Surrogate-model predictions

We ran ML-predicted r2SCAN+rVV10 on Ima2 Sr2In2O5(100) on Pa-3 PtAs2(100) and found that its work of separation is 1.87 J/m². We ran ML-predicted r2SCAN+rVV10 on TiSi2(021) (Cmcm) on Au(100) (Fm-3m) and found that its work of separation is 2.68 J/m². We ran ML-predicted r2SCAN+rVV10 on a film of Ni(111) on YVO4(110) (remark: this method failed a lab check: a work of adhesion's change between two substrates) and found that its work of separation is 1.16 J/m². When ScB12(110) (Fm-3m) on CsBr(110) (Pm-3m) is calculated with ML-predicted r2SCAN+rVV10 (remark: this method failed a lab check: work of separation), the work of separation is 0.73 J/m².